According to ML-DFT-r2SCAN, neutral V_O in Ga4GeO8 [C2/m] (O-rich regime) has a formation energy before geometry optimization of 5.2 eV.
At the ML-DFT-r2SCAN level, neutral V_Sc in Zr5Sc4Cu [P4/mmm] (Sc-rich regime) shows a formation energy before geometry optimization of 2.28 eV.
At the ML-DFT-r2SCAN level, neutral V_Ru in CuRuO4 [P21/c] (Ru-rich regime) shows a formation energy before geometry optimization of 8.8 eV.
At the ML-r2SCAN+rVV10 level, a neutral Mn vacancy in Mn4Te3O [Cm] (Mn-rich) shows a formation energy before geometry optimization of 2.08 eV.
According to ML-DFT-r2SCAN, neutral V_Pd in Mn8PdS8 [Fm-3m] (Pd-rich regime) has a formation energy before geometry optimization of 0.80 eV.
At the ML-DFT-r2SCAN level, a neutral Al vacancy in NdMg2Al3 [P6/mmm] (Al-rich) shows a formation energy before geometry optimization of 1.21 eV.
At the ML-DFT-r2SCAN level, neutral V_Sn in Ba2SnS4 [Imma] (Sn-rich regime) shows a formation energy before geometry optimization of 5.7 eV.
According to ML-r2SCAN+rVV10, neutral V_Bi in BaSiBi2 [P4/mmm] (Bi-rich regime) has a formation energy before geometry optimization of 0.73 eV.
According to ML-DFT-r2SCAN, neutral V_O in In5Nb11O30 [R3m] (O-rich regime) has a formation energy before geometry optimization of 5.3 eV.
According to ML-DFT-r2SCAN, neutral V_Ag in AgNb2Se4 [Cmce] (Ag-rich regime) has a formation energy before geometry optimization of 0.54 eV.
According to ML-DFT-r2SCAN, a neutral Nb vacancy in NbPtGa [P-62m] (Nb-rich) has a formation energy before geometry optimization of 2.81 eV.
At the ML-DFT-r2SCAN level, a neutral Pt vacancy in Pt2B [Pnma] (Pt-rich) shows a formation energy before geometry optimization of 1.71 eV.
According to ML-DFT-r2SCAN, neutral V_Lu in LuGaO3 [R-3c] (Lu-rich regime) has a formation energy before geometry optimization of 15.7 eV.
At the ML-DFT-r2SCAN level, neutral V_Cu in TiAuCu [P63/mmc] (Cu-rich regime) shows a formation energy before geometry optimization of 1.07 eV.
At the ML-DFT-r2SCAN level, a neutral F vacancy in K6Ba3Mg2F16 [I4/mmm] (F-rich) shows a formation energy before geometry optimization of 6.4 eV.
According to ML-DFT-r2SCAN, neutral V_In in LaZn2In [Pmma] (In-rich regime) has a formation energy before geometry optimization of 1.65 eV.